Estimated by a model fitted to DFT

Within ML-r2SCAN+rVV10, gold(111) on top of praseodymium oxysulfide (01-11) (remark: this method failed a lab check: work of separation) is found to have a work of separation W_sep of 0.89 J m⁻².

Within ML-r2SCAN+rVV10, tantalum monoboride (010) on top of scandium arsenide (100) is found to have a work of separation W_sep of 2.88 J m⁻².

Within ML-r2SCAN+rVV10, dicobalt silicide (001) on top of LaCu2(10-11) is found to have a work of separation W_sep of 2.98 J m⁻².

TiN(001) on Ca-ended CaSnO3(010) (orthorhombic perovskite structure) was studied in ML-r2SCAN+rVV10 (remark: this method failed a lab check: a work of adhesion's change between two substrates), where its work of separation W_sep equals 1.39 J m⁻².

potassium phosphide (0001) on top of magnesium aluminate (111) was studied in ML-r2SCAN+rVV10, where its work of separation W_sep equals 2.08 J m⁻².

P21/c MoO2(100) on I-4 Ti3Ge(101) was studied in ML-r2SCAN+rVV10, where its work of separation W_sep equals 3.56 J m⁻².

Within ML-r2SCAN+rVV10, lithium(100) on top of NbIr(101) is found to have a work of separation W_sep of 2.04 J m⁻².

P63/mmc Hf(0001) on Fm-3m TaC(100) was studied in ML-r2SCAN+rVV10, where its work of separation W_sep equals 3.63 J m⁻².

thallium(10-11) on top of Nb6C5(11-1) was studied in ML-r2SCAN+rVV10, where its work of separation W_sep equals 1.91 J m⁻².

Within ML-r2SCAN+rVV10, I4/mmm WSi2(001) on P42/mnm MnO2(100) (remark: this method failed a lab check: work of separation) is found to have a work of separation W_sep of 2.69 J m⁻².

Within ML-r2SCAN+rVV10, P4132 Ta3Al2C(100) on I4/mmm Bi2O2Se(112) (remark: this method failed a lab check: work of separation) is found to have a work of separation W_sep of 2.81 J m⁻².

gold(110) on top of Nb3Si(110) was studied in ML-r2SCAN+rVV10, where its work of separation W_sep equals 3.84 J m⁻².

Within ML-r2SCAN+rVV10, iridium(001) in contact with Si-ended trivanadium silicide (111) (remark: this method has passed no lab check, and failed one on pairs that react) is found to have a work of separation W_sep of 5.8 J m⁻².

Within ML-r2SCAN+rVV10, RuAl(110) on Ti-ended Ti3AlC2(0001) (312 MAX structure) (remark: this method has passed no lab check, and failed one on pairs that react) is found to have a work of separation W_sep of 4.9 J m⁻².

indium bismuthide (001) on top of YZn(100) was studied in ML-r2SCAN+rVV10, where its work of separation W_sep equals 1.85 J m⁻².

Within ML-r2SCAN+rVV10, hexagonal niobium nitride (10-11) on top of K2HgO2(001) (remark: this method failed a lab check: work of separation) is found to have a work of separation W_sep of 3.51 J m⁻².

Within ML-r2SCAN+rVV10, Ru5Si3(100) on top of titanium trialuminide (001) is found to have a work of separation W_sep of 4.55 J m⁻².

Within ML-r2SCAN+rVV10, I-42m Cu2CdSnS4(001) on F-43m GaAs(100) is found to have a work of separation W_sep of 0.92 J m⁻².

Within ML-r2SCAN+rVV10, YGe(010) on top of CoGa3(111) is found to have a work of separation W_sep of 2.04 J m⁻².

zirconium tritelluride (001) on top of indium(101) was studied in ML-r2SCAN+rVV10, where its work of separation W_sep equals 0.59 J m⁻².

nickel diantimonide (010) on top of zirconium monosilicide (010) was studied in ML-r2SCAN+rVV10, where its work of separation W_sep equals 1.25 J m⁻².

P-6m2 ZrTe(10-11) on Fm-3m BaO(100) was studied in ML-r2SCAN+rVV10 (remark: this method failed a lab check: work of separation), where its work of separation W_sep equals 1.3 J m⁻².

Within ML-r2SCAN+rVV10, yttrium dihydride (111) on top of zinc chloride (100) (remark: this method failed a lab check: work of separation) is found to have a work of separation W_sep of 1.26 J m⁻².

Within ML-r2SCAN+rVV10, Cmcm BaPd(010) on P42/mnm RuO2(100) is found to have a work of separation W_sep of 2.14 J m⁻².

strontium(001) in contact with TiAl-ended Ti3AlN(111) was studied in ML-r2SCAN+rVV10 (remark: this method has passed no lab check, and failed one on pairs that react), where its work of separation W_sep equals 1.63 J m⁻².

Co2FeAl(111) on top of iron(II) fluoride (110) was studied in ML-r2SCAN+rVV10 (remark: this method failed a lab check: work of separation), where its work of separation W_sep equals 1.06 J m⁻².

Within ML-r2SCAN+rVV10, manganese phosphorus trisulfide (001) on top of magnesium chloride (0001) is found to have a work of separation W_sep of 0.22 J m⁻².

nickel(II) sulfide (10-11) on top of scandium trialuminide (100) was studied in ML-r2SCAN+rVV10, where its work of separation W_sep equals 2.43 J m⁻².

SrZnF4(001) on top of NaTmS2(10-14) was studied in ML-r2SCAN+rVV10, where its work of separation W_sep equals 1.05 J m⁻².

thorium monotelluride (100) on top of bismuth oxytelluride (101) was studied in ML-r2SCAN+rVV10 (remark: this method failed a lab check: work of separation), where its work of separation W_sep equals 3.57 J m⁻².

BeO2H2(001) on top of CsHgF3(100) was studied in ML-r2SCAN+rVV10, where its work of separation W_sep equals 1.35 J m⁻².

tetragonal yttrium disilicide (101) on top of barium hydride (100) was studied in ML-r2SCAN+rVV10 (remark: this method failed a lab check: work of separation), where its work of separation W_sep equals 1.22 J m⁻².